tetragonal Hf2 Ir1 Si2 (310) [P4/mbm]
functional: ML-RPBE
sulfur adsorption energy calculated with the RPBE functional: -2.55 eV

RbZnAs [P63/mmc]
functional: an ML model of an optimally tuned hybrid with spin-orbit coupling
estimated VBM–CBM gap: 1.24 eV

LaScO3–LaGaxSc1−xO3 (x = 0.75) heterointerface, pseudomorphic on La0.5Y0.5Ga0.25Sc0.75O3(001)
functional: an ML model of a dielectric-dependent hybrid + SOC
remark: this method failed a lab check
CBO (LaGa0.75Sc0.25O3 relative to LaScO3): 0.15 eV

SrZnO2 [Cmcm], Sr migration by the vacancy mechanism, charge: 2, path: the easiest
functional: ML-r²SCAN on a learned potential's paths
diffusion barrier: 1.58 eV